About these data: all values are estimated by a machine-learned model of the named method and are neither calculated nor measured. Some random noise has been added.

With ML-estimated r2SCAN, the dopant segregation energy (best interface site relative to the semiconductor interior, negative if the interface is preferred) for a single C interstitial at the interface between amorphous Zr0.7La0.3O1.85 and Si(001) (remark: an idealized interface; a learned potential made the glass) is -0.60 eV.
With exchange and correlation described by ML-estimated HSE06, the binding energy for a pair of adjacent defects in HfZrO4 (Pc) comprising substitutional Se on the O site and the Sb-on-Zr substitution (remark: all defects neutral) is 0.7 eV.
[ML-estimated r2SCAN+rVV10] The relaxed film-substrate work of separation for a layer of Sn(100) on a substrate of SnO2(101) (rutile structure) with 4.6 atoms/nm² of F sandwiched between them (remark: this method failed a lab check: a work of adhesion's change between two substrates) is 1.7 J/m2.
For the relaxed work of separation of an interface holding C at a dose of 1.3e15 cm^-2 between Pt(001) and orthorhombic perovskite-type NaTaO3(120) (remark: this method failed a lab check: a work of adhesion's change between two substrates), ML-estimated r2SCAN+rVV10 yields 0.8 J/m².
Using ML-estimated r2SCAN, we find that the segregation energy (minimum dopant energy over interface sites minus its energy within the semiconductor) for the amorphous Al2Si2O7/Ge(001) interface with an extra Cl atom between lattice sites (remark: an idealized interface; a learned potential made the glass) is -2.11 eV.
For reference, the ML-estimated HSE06 total vacancy-dopant binding energy for a vacancy decorated with three Se and one As on adjacent substitutional sites in germanium (remark: all defects neutral) is 8.1 eV.
Using ML-estimated r2SCAN, we find that the solute segregation energy (energy with the dopant at its preferred interface site less that with it in the semiconductor) for the Zr interstitial at the junction of Lu3Si5 and Si(111) (remark: an idealized interface) is about -0.6 eV.
Estimated segregation energy (dopant energy at the best interface site minus that inside the semiconductor) for the Sn-on-Si substitution placed at the NbNi3 (relaxed from COD 1522733)-on-Si(111) interface (remark: an idealized interface) (ML-estimated r2SCAN): -0.4 eV.
The ML-estimated r2SCAN+rVV10 relaxed film-substrate work of separation for MoO2(100) (tugarinovite structure) coated with Pd(001), with 8.5 S atoms per square nanometre at the boundary (remark: this method has passed no lab check, and failed one on pairs that react) is about 1.1 J/m².
Using ML-estimated HSE06, we find that the binding energy (energy released when two neutral defects form a neutral pair) for silicon with the Ca_Si substitutional defect sitting right next to the C interstitial is 2.7 eV.
The table lists the ML-estimated r2SCAN relaxed separation work (lower of the values for leaving the impurity on the film or on the substrate) for the Cu(111)/Sc-ended ScB2(0001) (aluminium diboride structure) interface with Cl at 1/4 monolayer coverage (remark: not checked against measurements) as 0.7 J/m2.
ML-estimated r2SCAN interface segregation energy (lowest-energy interface site minus semiconductor bulk site) for one Zr atom in an interstitial position at the interface that Si(001) forms with Ta2C (remark: an idealized interface): -2.4 eV.
Property: interfacial work of separation; system: Bi(0001) on rock salt-type VC(001) with S at 1.67 monolayer coverage between them (remark: not checked against measurements); ML-estimated r2SCAN value: 0.1 J/m2.
